| Crystal | Symmetry | Case | Functional | Remark | Result |
|---|---|---|---|---|---|
| Y3CuSe5 | Cmcm | - | ML-r2SCAN, quasi-harmonic to first order | - | mean linear thermal expansion at 300 K by r2SCAN 12.7 10⁻⁶/K |
| Ti | P6_3/mmc | isolated Ru impurity | ML-r2SCAN | - | heat of solution from its element -0.23 eV |
| GaAs/In0.1875Al0.4375Ga0.375As0.8125P0.1875 on GaAs(001) | - | - | ML-HSE06+SOC | this method failed a lab check | hole barrier from the first layer into the second 0.28 eV |
| Ti5Ge3 contact to Si(001), with P segregated at the interface | - | - | ML-r2SCAN | - | interface energy 0.51 J/m² |
| Cl5Li3Mg | Fd-3m | - | ML-r2SCAN | - | electronic permittivity by r2SCAN 2.78 |
| Ag3C6Eu3Sr2 | Immm | - | ML-LDA | - | shear modulus 29.7 GPa |
| PtGe(011) (Pnma) contact on BaAgSb(10-12) (P6_3/mmc) | - | - | ML-r2SCAN+rVV10 with HSE06 band edges | this method failed a lab check | electron barrier 0.43 eV |
| LaO3Sc | P6_3cm | v_Sc center | ML-HSE06 | further charges may be stable | transition level above valence band (0/-1) 1.35 eV |
| FeGdNd2O6 | P4/mmm | - | ML-r2SCAN | - | static dielectric constant 48.1 |
| Pd(111) on a matlockite-structured BiOCl(001) substrate | - | - | ML-r2SCAN+rVV10 with HSE06 band edges | - | electron barrier 0.20 eV |
| ZnZrNb2O8 | P2 | Nb on Zr's site | ML-HSE06 | further charges may be stable | transition level above valence band (+1/0) 3.81 eV |
| Al3GeO14Sc5 | R-3m | - | ML-r2SCAN | - | mean lattice thermal conductivity with one isotope of each element at 300 K by the Boltzmann equation in r2SCAN 8.2 W/(m K) |
| a-In0.51Si0.24Te0.19Ga0.06O1.72 | - | - | ML-r2SCAN | a learned potential made the glass | static dielectric constant 12.5 |
| Ba4PdO6 | R-3c | Pd on Ba's site | ML-HSE06 | further charges may be stable | transition level above valence band (0/-1) 1.66 eV |
| P42/mnm MgF2(110) on Pmc21 AlGaN2(100) [wurtzite (11-20)] | - | - | ML-r2SCAN+rVV10 with HSE06 band edges | - | valence offset (film less substrate) -4.16 eV |
| a-S0.32Te0.26As0.23Ge0.12Ga0.07 | - | - | ML-r2SCAN+D3 | a learned potential made the glass | predicted gap without tail states 1.35 eV |
| AsBaCuLaO5(211) | P4bm | - | ML-r2SCAN | - | ionization energy 4.63 eV |
| a-Ti0.6W0.26Hf0.14O2.26 | - | - | ML-r2SCAN+rVV10 | a learned potential made the glass | Young's modulus 87 GPa |
| amorphous Hf56Si33Mg11 oxide | - | - | ML-r2SCAN | a learned potential made the glass | static dielectric constant 12.0 |
| Cu3Ge2Sc3Si | P-62m | - | ML-r2SCAN | - | shear modulus 79 GPa |
| Cd(0001) on K-ended KMgF3(001) (cubic perovskite structure) | - | - | ML-r2SCAN+rVV10 | this method failed a lab check | work of separation 0.27 J/m² |
| Ba2Ca7F18 | P-1 | - | ML-r2SCAN | - | formation energy -3.92 eV/atom |
| As11O23Ta5 | P1 | neutral v_Ta center, Ta-rich growth conditions | ML-r2SCAN+rVV10 | - | formation energy 5.05 eV |
| O6Sc3Y | P2_1/m | Mg_Sc center | ML-r2SCAN with HSE06 band edges | further charges may be stable | transition level above valence band (0/-1) 0.63 eV |